ML-RPBE predicts that the Ga₃Ge₂Te₈Au₃(0 0 1) surface in P4/mmm has a RPBE ΔE_ads(*H) of 0.5 eV.

ML-r2SCAN+rVV10 predicts that LiSr4BiTe3 in P63/mmc has an enthalpy of formation of -1.7 eV atom⁻¹.

ML-r2SCAN meta-GGA gives a-SiO₂/(Nb,Ti)O_x/a-HfO₂ (Nb:Ti = 75:25 in the interlayer) (remark: a learned potential made the glass; this method failed a lab check; the HfO2 is largely crystalline) a V_t shift of -0.20 V.

ML-r2SCAN meta-GGA gives amorphous silicon-carbon-hydrogen (27 at.% Si, 41 at.% C and 32 at.% H, 1.795 g/cc) (remark: a learned potential made the glass) a static dielectric constant ε_0 of 6.0.

ML-GW (G0W0@HSE06) gives cadmium selenide in P4₂/mnm an estimated band gap E_g of 2.3 eV.

ML-r2SCAN+rVV10 predicts that amorphous In₀.₁₆Sb₀.₅₉Te₀.₁₅Se₀.₁ (remark: a learned potential made the glass) has a dens. of 6.1 g/cm³.

ML-r2SCAN meta-GGA predicts that the Hf-Cu-Pt compound Hf₈Cu₂Pt in C2/m has an enthalpy of formation of -0.3 eV atom⁻¹.

ML-r2SCAN meta-GGA gives neutral V_O in zinc oxide Zn₃O₂ in P3m1 (O-rich growth conditions) a formation enthalpy of 3.3 eV.

ML-r2SCAN meta-GGA predicts that amorphous Al₀.₅₅Mg₀.₃₉La₀.₀₆O₁.₃₁ (remark: a learned potential made the glass) has a ΔE_form of -3.1 eV atom⁻¹.

ML-r2SCAN+rVV10 gives C₂₂H₂₂PdN₄O₆ in P1̄ a CBM effective mass of 8 m_0.

ML-r2SCAN meta-GGA gives titanium in copper at 750 K a free energy of grain boundary segregation of -0.4 eV.

ML-r2SCAN+rVV10 gives a neutral Sc vacancy in Sc2TiTe4 in C2/m (Sc-rich) a formation enthalpy of 3.2 eV.